Estimates, from a fitted model

Columns: ML-estimated melting point [kelvin]; ML-estimated shear modulus μ [GPa]
Cl9 Os8 Tm26 = 1641 32.0
Ca3 Co2 Ge4 O13 = 1581 41.3
Ni0.46Tm0.001Mo1.539O4 = 1501 75
B66 Eu1 = 2359 161
arsenic trifluoride = 299 7.0
Al2 H8 Li1 Na1 = 480 13.0
GaPtSb = 1203 36.4
Rb3As2Cl9 = 761 8.0
LiY0.68Lu0.32F4 = 1124 36.0
Yb6In4Se3O12 = 1862 46.6
Nd3 O12 Sc5 = 2427 86
Cs1 Mn1 S3 Tm1 (Cmcm, no. 63) = 1583 18.4
Mg4 Ni1 Sr1 = 861 20.4
Cl7 Gd1 Sr1 Tl2 = 848 10.7
La2Nb4ReSn2O19 = 1679 61
As1 Eu2 I1 = 1570 20.1